In place of calculations or measurements, all entries below give a machine-learned model's estimate of what the named method would yield. Some random noise has been added.

The binding energy (positive if they attract) (between neutral defects) obtained with ML-estimated HSE for Se on Ge's site next to interstitial H in diamond-cubic Ge (Fd-3m) is 1.6 eV.
Note that the ML-estimated HSE pair binding energy (isolated defects minus complex) for neutral defects for Ba_Si–C_i in diamond cubic silicon (Fd-3m, No. 227) is 1.9 eV.
For copper in an interstitial position neighboring substitutional molybdenum (Cu_i–Mo_Si) in diamond cubic silicon (No. 227), the binding energy (positive if they attract) (between neutral defects) at the ML-estimated HSE level of theory is 1.63 eV.
The complex binding energy for neutral pair from neutral constituents (> 0 is attractive) for Mg on Ge's site next to interstitial Zn in zinc-blende SiGe (F-43m, an ordered alloy), according to ML-estimated HSE, is 2.6 eV.
Applied to a niobium interstitial next to a platinum interstitial in Ge, ML-estimated HSE gives the pairing energy for neutral defects (energy released on pairing) as 0.98 eV.
For substitutional Bi next to substitutional S (BiGe–SGe) in α-Ge, the binding energy of the complex for neutral defects (isolated defects minus complex) at the ML-estimated HSE level of theory is about 1.29 eV.
In the ML-estimated HSE description of a dopant-vacancy complex of composition As2N2V in diamond-cubic Ge (Fd-3m), the full dissociation energy (cost of separating the cluster into a vacancy and individual dopants, all neutral) is 6.8 eV.
The value we adopt for the ML-estimated HSE interstitial detachment energy (cost of moving the added interstitial far from the cluster, all species neutral) of the H interstitial attached to the dopant-decorated vacancy Bi3V in Ge is about 1.81 eV.
For a system consisting of Ga on Si's site next to Ni on Si's site in diamond cubic Si (Fd-3m), the ML-estimated HSE E_bind (positive = bound) for neutral defects is 0.5 eV.
At the ML-estimated HSE level, the binding energy for neutral defects (energy released on pairing) for Se on Si's site next to interstitial Hf in diamond cubic Si (Fd-3m) is 1.03 eV.
Applied to a Cl–Cr defect pair (Cl_i–Cr_i) in α-germanium, ML-estimated HSE gives the pair binding energy (positive if bound) for neutral pair from neutral constituents as 0.1 eV.
Within ML-estimated HSE, the binding energy (positive if they attract) (between neutral defects) for the Mg–P complex (Mg$_{\mathrm{Si}}$–P$_{\mathrm{Si}}$) in diamond cubic Si comes to about 2.2 eV.
Density functional theory with ML-estimated HSE puts the interstitial-to-cluster binding energy for the vacancy-dopant cluster Si3V in diamond-cubic Ge (Fd-3m, #227) after capturing an extra Na atom between lattice sites (remark: all defects neutral) at 1.64 eV.
In ML-estimated HSE, the stepwise interstitial binding energy associated with the Ni_i defect held at a single S3V defect in diamond cubic silicon (#227) (remark: all defects neutral) is about 1.5 eV.
Evaluating the trap binding energy (last interstitial only, all species neutral, positive if trapped) for the complex formed when one H atom in an interstitial position joins a vacancy with two C on neighbouring lattice sites in diamond cubic Si with ML-estimated HSE gives 3.1 eV.
Density functional theory with ML-estimated HSE puts the binding energy of the added interstitial for one Mo atom in an interstitial position held at the vacancy-dopant cluster S2V in diamond-cubic Ge (remark: all defects neutral) at 2.5 eV.
